These calculated values have been blurred a little, so none is exact

diamond-cubic silicon (space group Fd-3m, no. 227), Si-vacancy-assisted migration of Si-site O, charge state -1, unpaired electrons: 1 by approximate r2SCAN (remark: The program warned of excitonic_instability at the lowest form or on the highest hop, so an electronic state may not be the lowest; In HSE06 the form with 3 unpaired electrons is 0.09 eV lower, and its own barrier is 2.28 eV) => 3D migration barrier 2.01 eV
anatase titanium dioxide (space group I4$_{1}$/amd, no. 141), N hopping between interstitial positions, charge state -1 by approximate HSE06 => migration barrier in the (0 0 1) plane 2.15 eV
zinc-blende indium phosphide (space group F-43m, no. 216), Si hopping between interstitial positions, charge state +2 by approximate r2SCAN => 3D migration barrier 1.33 eV
bixbyite yttria (space group Ia-3, no. 206), Y-vacancy-assisted migration of Y-site Mg, charge state -4 by approximate r2SCAN (remark: The guest and the vacancy have formal charges of one sign, so they may repel, and be kept together only by the definition) => 3D migration barrier 2.19 eV